Output of a DFT surrogate for real and hypothetical materials (not simulated directly).

ML-DFT (r2SCAN) predicts that LaAu2Ge2 (space group P4/nmm) has a λ × ρ_0 of 18.5 ×10⁻¹⁶ Ω m².
ML-DFT (r2SCAN) predicts that Y6AsS5 (space group No. 12) has a λ × ρ_0 of 14.4 ×10⁻¹⁶ Ω m².
ML-DFT (r2SCAN) predicts that TiOB4 (space group No. 191) has a λ × ρ_0 of 19.0 ×10⁻¹⁶ Ω m².
ML-DFT (r2SCAN) gives Ge4CoAlN2 (space group P-6m2) a λ × ρ_0 of 28.7 ×10⁻¹⁶ Ω m².
ML-DFT (r2SCAN) gives Eu3PdO (space group No. 63) a λ × ρ_0 of 41.0 ×10⁻¹⁶ Ω m².
ML-DFT (r2SCAN) gives Hg3RhPt2In3 (space group No. 156) a λ × ρ_0 of 13.8 ×10⁻¹⁶ Ω m².
ML-DFT (r2SCAN) predicts that Cu2SiB (space group No. 186) has a λ × ρ_0 of 11.1 ×10⁻¹⁶ Ω m².
ML-DFT (r2SCAN) gives Sc4Ag (space group No. 221) a λ × ρ_0 of 23.4 ×10⁻¹⁶ Ω m².
ML-DFT (r2SCAN) gives Pd7AgSb2 (space group No. 139) a λ × ρ_0 of 14.2 ×10⁻¹⁶ Ω m².
ML-DFT (r2SCAN) gives Mg4Al2Zn3In2Ga3 (space group No. 8) a λ × ρ_0 of 16.1 ×10⁻¹⁶ Ω m².
ML-DFT (r2SCAN) gives Ta2NbB4 (space group Immm) a λ × ρ_0 of 10.6 ×10⁻¹⁶ Ω m².
ML-DFT (r2SCAN) gives Zr8Au2Co (space group No. 12) a λ × ρ_0 of 26.1 ×10⁻¹⁶ Ω m².
ML-DFT (r2SCAN) predicts that LaPdAg (space group No. 12) has a λ × ρ_0 of 19.4 ×10⁻¹⁶ Ω m².
ML-DFT (r2SCAN) predicts that Fe5AlSi4 (space group No. 123) has a λ × ρ_0 of 17.9 ×10⁻¹⁶ Ω m².
ML-DFT (r2SCAN) gives Fe7RhIr24 (space group No. 111) a λ × ρ_0 of 13.0 ×10⁻¹⁶ Ω m².
ML-DFT (r2SCAN) gives Cr4Ni15Ga (space group No. 123) a λ × ρ_0 of 13.2 ×10⁻¹⁶ Ω m².
ML-DFT (r2SCAN) predicts that BaLaGa2Ge2 (space group P4mm) has a λ × ρ_0 of 26.1 ×10⁻¹⁶ Ω m².
ML-DFT (r2SCAN) gives HfRhRuPt (space group No. 47) a λ × ρ_0 of 7.9 ×10⁻¹⁶ Ω m².
ML-DFT (r2SCAN) gives Pd14SnAs (space group No. 123) a λ × ρ_0 of 12.2 ×10⁻¹⁶ Ω m².
ML-DFT (r2SCAN) gives HfGa3Pd6Pt6 (space group No. 123) a λ × ρ_0 of 17.4 ×10⁻¹⁶ Ω m².
ML-DFT (r2SCAN) predicts that Co3Ga (space group No. 221) has a λ × ρ_0 of 8.9 ×10⁻¹⁶ Ω m².
ML-DFT (r2SCAN) predicts that ZrCaSbP (space group No. 187) has a λ × ρ_0 of 53.1 ×10⁻¹⁶ Ω m².
ML-DFT (r2SCAN) gives Hf3P (space group No. 82) a λ × ρ_0 of 42.1 ×10⁻¹⁶ Ω m².
ML-DFT (r2SCAN) gives Ni2Ge (space group No. 129) a λ × ρ_0 of 24.2 ×10⁻¹⁶ Ω m².